Ir4ON3 (Pm-3m), N and O on each other's sites, charge: 0 by ML-r²SCAN → energy to exchange two nearby atoms -0.1 eV
PdCa3Sr3O8 (Fm-3m, no. 225) by ML-r²SCAN, quasi-harmonic to first order → mean linear thermal expansion at 300 K by r2SCAN 11 10⁻⁶/K
Nb2LiNaS4 (C2/m, no. 12), (10-1) surface plane by ML-r²SCAN+rVV10 → ionization energy 4.0 eV
Y2Ge2O7 (Pm), O migration by the vacancy mechanism, charge: -2, path: the easiest by ML-r²SCAN on a learned potential's paths → migration barrier 0.6 eV
KNdS2O8 (C2/m, no. 12), neutral V_O defect, under oxygen-rich conditions by ML-r²SCAN → formation energy 2.9 eV
amorphous Sb26Se10Te64 by ML-r²SCAN+D3 (remark: a learned potential made the glass) → formation energy 0.0 eV/atom
TaCa3NaO6 (R-3c, no. 167) by ML-r²SCAN → bulk modulus 107 GPa
Zn2CuNi6 (C2/m, no. 12) by ML-r²SCAN → estimated band gap 0.0 eV
Zn3Au2La3 (P1, no. 1) by ML-r²SCAN → estimated band gap 0.0 eV
Sn(100) on PtSi(210) (MnP structure) by ML-r²SCAN+rVV10 (remark: this method failed a lab check) → work of separation 1.6 J/m²
BiSn2Cu3S5 (R3m, no. 160) by ML-HSE06 → estimated band gap 1.1 eV
Pd4SrSi (P-4, no. 81), (120) surface plane by ML-r²SCAN → surface energy 1.2 J/m2
Zr4Bi4BaO15 (Cc, no. 9) by ML-r²SCAN → bulk modulus 86 GPa
Cr9Mn6Ta5 (Cmme, no. 67) by ML-PBEsol → bulk modulus 267 GPa
In0.3125Ga0.6875As/In0.3125Al0.25Ga0.4375As on In0.625Al0.375As(001) by ML-HSE06 + SOC (remark: this method failed a lab check) → hole barrier from the first layer into the second 0.1 eV
Ga21Al3KCs7 (I-4m2, no. 119) by ML-DD-RSH-CAM with spin-orbit coupling → estimated band gap 0.6 eV
Mg15Te4Se11 (P3m1, no. 156), (11-20) surface plane by ML-r²SCAN → ionization energy 5.6 eV
NiNd4Si3O13 (P6_3, no. 173), (20-21) surface plane by ML-r²SCAN (remark: 4f levels left out) → ionization energy 5.5 eV
MgS/Zn0.4375Cd0.1875Mg0.375S0.375Se0.625, (001) orientation, at the in-plane lattice constant of Zn0.625Cd0.375Se by ML-HSE06 + SOC (remark: this method failed a lab check) → hole barrier from the first layer into the second -1.1 eV
NbSr2O3N (Cmcm, no. 63), (100) surface plane, from the bulk band edges by ML-r²SCAN → ionization energy 2.9 eV
amorphous As18Se39Te43 by ML-r²SCAN+rVV10 (remark: a learned potential made the glass) → density 5.1 g/cm³
AlB2 (10-12) (P6/mmm) on a NiF2 (100) (P4_2/mnm) substrate by ML-r²SCAN+rVV10 (remark: this method failed a lab check) → work of separation 1.5 J/m²
amorphous SiAlLaOxNy (Si:Al:La = 54:40:6, O:N = 71:29) by an ML model of a learned potential → density 3.0 g/cm³
monolayer ZrS2 on ZrSiTe by ML-r²SCAN+rVV10 with HSE06 band edges (remark: this method failed a lab check) → electron barrier 0.3 eV
amorphous TaYAlOxNy (Ta:Y:Al = 68:26:6, O:N = 62:38) by ML-r²SCAN with HSE06's shift (remark: a learned potential made the glass; this method failed a lab check) → estimated Tauc gap 3.5 eV
Gd2O5Sn (Cmcm, no. 63), (110) surface plane by ML-r²SCAN → ionization energy 5.9 eV
Al2AgF7 (Imma, no. 74), H_i defect by ML-HSE06 (remark: further charges may be stable) → transition level above valence band (+1/0) 3.5 eV
PtNaAtO6 (P312, no. 149) by ML-r²SCAN → electronic permittivity 6.0
Cr2TaSb6S3 (I2_12_12_1, no. 24) by ML-r²SCAN → estimated band gap 0.0 eV
Tl (0001) coating on B-terminated rhombohedral MoB2-type MoB2 (0001) by ML-r²SCAN+rVV10 (remark: this method failed a lab check) → work of separation 1.5 J/m²
Cd3Cs2Te4 (Pnma, no. 62) by ML-r²SCAN+rVV10 → formation energy -0.9 eV/atom
BaLuSe2 (C2/c) by ML-r²SCAN → shear modulus 33 GPa